The following values are all machine-learning estimates of the named functional's results, rather than calculations or measurements. Some random noise has been added.

Question: For tellurium on a host lattice site at the buried interface of CuAl2-covered Si(001) (remark: an idealized interface), what is the best-site segregation energy (interface minus semiconductor interior) in ML-r²SCAN? Answer: about -2.3 eV.
The predicted segregation energy (dopant energy at the best interface site minus that inside the semiconductor) for the vanadium interstitial at the buried interface of Ta2Ni-covered Ge(001) (remark: an idealized interface), using ML-r²SCAN, is -2.86 eV.
The short answer is that the ML-r²SCAN segregation energy (minimum dopant energy over interface sites minus its energy within the semiconductor) for carbon on the Si sublattice at the buried interface of Sb-covered SiGe(110) (remark: an idealized interface) is -0.44 eV.
[ML-r²SCAN] The interface segregation energy (referenced to the dopant inside the semiconductor, negative if the best interface site attracts it) for a single ruthenium interstitial at the interface of SiGe(110) with an overlayer of AuGa (relaxed from COD 9008926) (remark: an idealized interface) is about -1.8 eV.
What does ML-r²SCAN give for the interfacial segregation energy of one fluorine atom in an interstitial position at the Ni3Ge/Si(110) interface (remark: an idealized interface)? -1.1 eV.
